Every entry in this file is a machine-learned estimate of what the listed functional would return, not a calculated or measured result. Some random noise has been added.

For substitutional beryllium on the Ge site at the buried interface of Nb3Ge-covered Ge(110) (remark: an idealized interface), the best-site segregation energy (interface minus semiconductor interior) expected from ML-estimated r2SCAN is -0.97 eV.
For the binding energy Eb (> 0 is attractive) for neutral pair from neutral constituents for the complex formed by a Bi-on-Cu substitution and a Ni interstitial in cuprite (copper(I) oxide), the ML-estimated HSE06 value is 1.4 eV.
In the ML-estimated HSE06 description of the Ge_Si–Te_C pair in zincblende carborundum, the binding energy (positive = bound) for neutral pair from neutral constituents is 0.7 eV.
Density functional theory with ML-estimated r2SCAN puts the relaxed separation energy per unit area for Al3Sc(111) on Ta2C(0001) (anti-CdI2 structure) with 11.1 atoms/nm² of sulfur trapped beneath the film (remark: not checked against measurements) at 0.84 J/m2.
The interface segregation energy (referenced to the dopant inside the semiconductor, negative if the best interface site attracts it) obtained with ML-estimated r2SCAN for an extra niobium atom between lattice sites in the interfacial region of NiGe/Si(111) (remark: an idealized interface) is -2.2 eV.
[ML-estimated HSE06] The binding energy (positive if they attract) (between neutral defects) for the Ta–Bi complex (Ta$_\text{i}$–Bi$_\text{P}$) in 3C-GaP is 0.8 eV.
[ML-estimated HSE06] The association energy for neutral pair from neutral constituents (isolated defects minus complex) for Br on C's site next to Cl on C's site in C (Fd-3m) is 2.10 eV.
The binding energy (positive if they attract) (between neutral defects) that ML-estimated HSE06 assigns to interstitial Ru next to interstitial Ta in zinc-blende SiGe (F-43m, an ordered alloy) is 1.2 eV.
ML-estimated HSE06 interstitial trapping energy for a single copper interstitial added to a dopant-vacancy complex of composition Zn2V in diamond cubic Si (remark: all defects neutral): about 2.6 eV.
The predicted interfacial segregation energy for beryllium at a site normally held by Ge at the TiNiGa/Ge(110) interface (remark: an idealized interface), using ML-estimated r2SCAN, is -1.0 eV.
If you need the best-site segregation energy for a single carbon atom replacing Si at the interface between VH2 (relaxed from COD 1538936) and Si(100) (remark: an idealized interface), ML-estimated r2SCAN gives -0.5 eV.
Modelling the Fe(110)/BaO-terminated BaTiO3(001) (cubic perovskite structure) junction incorporating 3.2e14 atoms/cm² of hydrogen (remark: this method failed a lab check: a work of adhesion's change between two substrates) with ML-estimated r2SCAN+rVV10, one finds that the relaxed separation work is 0.75 J/m2.
ML-estimated HSE06 predicts the Eb for neutral defects (positive if bound) for Mg on Si's site next to interstitial Ru in zinc-blende SiGe (F-43m, an ordered alloy) to be 1.73 eV.
